(TeO₂)₀.₅(ZrO₂)₀.₅ glass / ML-r2SCAN+rVV10 (remark: a learned potential made the glass) / average bond length: 2.06 Å
LaPd3Te2 [P63/mmc] / ML-r2SCAN / negative ratio of transverse to axial strain: 0.37
Cu₄Sn₆O₂F₉ [P3̄m1] / ML-r2SCAN / atomic volume: 17 Å^3/atom
Cs₃CeY₂S₆ [C2/m] / ML-r2SCAN / mean-field ordering temperature: 7 K